Surrogate-model predictions

the F-43m BeTe(110)/P4/nmm CaHBr(001) interface was studied in surrogate r2SCAN+rVV10, where its W_sep equals 0.18 J m-2.
P4/mmm TiAl(110) on P42/n Zr3Ge(100) was studied in surrogate r2SCAN+rVV10, where its W_sep equals 3.03 J m-2.
Within surrogate r2SCAN+rVV10, the Fm-3m NdS(100)/Pa-3 PtP2(100) interface (remark: this method failed a lab check: work of separation) is found to have a W_sep of 2.03 J m-2.
the P-3m1 Ta2C(0001)/Pnma YScO3(100) interface was studied in surrogate r2SCAN+rVV10 (remark: this method failed a lab check: work of separation), where its W_sep equals 2.33 J m-2.
Fd-3m Co3O4(100) on F-43m InP(100) was studied in surrogate r2SCAN+rVV10, where its W_sep equals 2.39 J m-2.
the P312 SrGeTeO6(11-20)/P-3m1 La2O3(0001) interface was studied in surrogate r2SCAN+rVV10, where its W_sep equals 1.57 J m-2.
Within surrogate r2SCAN+rVV10, YB-terminated YB2(11−21) with a Fe(110) overlayer (remark: this method has passed no lab check, and failed one on pairs that react) is found to have a W_sep of 4.1 J m-2.
Within surrogate r2SCAN+rVV10, the P6_3/mmc PdTe(10-10)/I4/mcm Ta2Ni(110) interface is found to have a W_sep of 3.33 J m-2.